Estimates for ideal, clean interfaces

formula	theory	remark	ideal work of separation [J m⁻²]
F-43m InSb(100) on Fm-3m BaS(100)	ML-estimated r2SCAN+rVV10	-	0.61
P6/mmm MgB2(0001) covered by P63/mmc Ta2AlC(0001)	ML-estimated r2SCAN+rVV10	-	8.21
Fm-3m DyH2(110) on Pnma YCrO3(100)	ML-estimated r2SCAN+rVV10	this method failed a lab check: work of separation	2.27
P-3m1 SnSe2(0001) covered by R-3m Ba2PCl(10-14)	ML-estimated r2SCAN+rVV10	-	0.65
P21/c TaON(100) covered by P21/c La2SiO5(100)	ML-estimated r2SCAN+rVV10	-	1.28
Fm-3m Rb2PbCl6(110) covered by Pm-3m HfRu(110)	ML-estimated r2SCAN+rVV10	this method failed a lab check: work of separation	2.22
Pbca ZnAs(001) covered by R-3c NaNO3(10-11)	ML-estimated r2SCAN+rVV10	-	0.25
Pnma ThS2(001) covered by Fm-3m Cu(110)	ML-estimated r2SCAN+rVV10	this method failed a lab check: work of separation	1.63
P-3m1 SrMg2Bi2(10-11) covered by P63mc CdSe(10-10)	ML-estimated r2SCAN+rVV10	-	0.55
I41/amd Zr9S2(001) on Cmcm CsCuO(100)	ML-estimated r2SCAN+rVV10	this method failed a lab check: work of separation	1.35
Pbcn FeAl3Si2(001) covered by Fm-3m ScS(100)	ML-estimated r2SCAN+rVV10	-	1.43
Fm-3m Ag(111) covered by C2/m TaAs2(20-1)	ML-estimated r2SCAN+rVV10	-	1.81
Ce(001) coating on CaWO4(001)	ML-estimated r2SCAN+rVV10	this method failed a lab check: a work of adhesion's change between two substrates	1.43
P63/mmc ScTe(10-10) covered by P4/mmm CoPt(101)	ML-estimated r2SCAN+rVV10	-	1.64
P-3m1 Mg3Nb6O11(0001) covered by R-3m RbDyO2(0001)	ML-estimated r2SCAN+rVV10	-	1.1
Pm-3m TiRu(111) covered by Pm-3m VTc(110)	ML-estimated r2SCAN+rVV10	-	4.66
R-3c GaF3(10-14) covered by P213 PdGa(110)	ML-estimated r2SCAN+rVV10	this method failed a lab check: work of separation	0.94
P42/nmc HfO2(001) covered by Imm2 Cu2SnTe3(010)	ML-estimated r2SCAN+rVV10	this method failed a lab check: work of separation	0.28
Im-3m Ir3Ge7(100) covered by Pm-3m SrTl(100)	ML-estimated r2SCAN+rVV10	-	2.17
Pm-3m ZrRh3(111) covered by Fd-3m YIr2(111)	ML-estimated r2SCAN+rVV10	-	4.4
R-3m Ge4As2Te7(0001) covered by R-3m AgScO2(0001)	ML-estimated r2SCAN+rVV10	-	1.08
Pm-3m LuPd(110) on I-42d ZnCN2(110)	ML-estimated r2SCAN+rVV10	this method failed a lab check: work of separation	1.61
Im-3 IrAs3(100) on Fm-3m MgO(100)	ML-estimated r2SCAN+rVV10	-	0.41
Pm-3n Mo3Si(110) covered by Fd-3m MgCu2(110)	ML-estimated r2SCAN+rVV10	-	4.78
I4/mmm TiAl3(101) covered by Pmmn Ag3Sn(021)	ML-estimated r2SCAN+rVV10	-	2.34
Fm-3m SrO(100) covered by R-3c CaCO3(10-14)	ML-estimated r2SCAN+rVV10	-	0.5
Fd-3m LiGa(111) on Pm-3m FeRh(110)	ML-estimated r2SCAN+rVV10	-	1.91
I4/mmm NbPd3(001) on Pm-3m Po(100)	ML-estimated r2SCAN+rVV10	-	1.98
R-3m SrCN2(01-12) covered by Pnma LaRhO3(001)	ML-estimated r2SCAN+rVV10	-	1.53
P-62m CaP(10-10) covered by Cmcm YGe(001)	ML-estimated r2SCAN+rVV10	this method failed a lab check: work of separation	1.29
Fm-3m LaMg3(110) covered by Pm-3m LaSn3(110)	ML-estimated r2SCAN+rVV10	-	1.78
Pnnm RuP2(001) covered by Pmmn TaNi3(100)	ML-estimated r2SCAN+rVV10	this method failed a lab check: work of separation	3.79